Surrogate-model predictions

When the H interstitial next to the vanadium interstitial in 4H-SiC is calculated with ML-estimated HSE06 (remark: shallow levels aren't counted), the (1+/0) level relative to the valence band maximum is 2.09 eV.